To the reader: each result here is what a machine-learned model estimates the named functional would give, not a calculation or measurement. Some random noise has been added.

In the case of a layer of TiN(001) on a substrate of TaSi2(10-11) with carbon at a dose of 1.2e15 cm^-2 sandwiched between them (remark: this method has passed no lab check, and failed one on pairs that react), the work of separation after relaxation from estimated r2SCAN+rVV10 is 0.9 J m-2.
Question: For interstitial Cl next to interstitial Zr in diamond cubic Si (Fd-3m), what is the complex binding energy for neutral pair from neutral constituents (energy released on pairing) in estimated HSE06? Answer: about 0.9 eV.
With estimated r2SCAN, the bulk-to-interface segregation energy for one tin atom in place of a host Ge atom where PdGe meets Ge(111) (remark: an idealized interface) is -0.7 eV.
Turning to Au(001) deposited over 4.9e14 atoms/cm² of carbon on O-ended PtCoO2(0001) (remark: this method has passed no lab check, and failed one on pairs that react), the estimated r2SCAN+rVV10 relaxed work of adhesion amounts to about 2.0 J m-2.
The estimated HSE06 number for the binding energy E_b for neutral pair from neutral constituents (energy released on pairing) of a defect pair of a Pd interstitial and a Cl interstitial in zinc-blende GaP (#216) is 1.3 eV.
According to estimated r2SCAN, the segregation energy (best interface site versus semiconductor bulk, negative values favour pile-up) for the BaSi (relaxed from COD 2311051)/Si(001) heterointerface hosting one aluminum atom in place of a host Si atom (remark: an idealized interface) equals -1.44 eV.
The predicted Eb (neutral pair from neutral constituents, > 0 is attractive) for an interstitial manganese atom neighboring a beryllium substitutional on zirconium (Mn_i–Be_Zr) in zircon (ZrSiO4), using estimated HSE06, is about 7.49 eV.
Estimated HSE06 predicts the binding energy for the beryllium-on-Mo substitution in the first coordination shell of an extra gold atom on the monolayer in 1L MoSe2 (remark: all defects neutral) to be 1.91 eV.
In the estimated HSE06 description of the Co(Ca)–W(i) center in cubic CaF2, the binding energy (neutral pair from neutral constituents, energy released on pairing) is 3.4 eV.
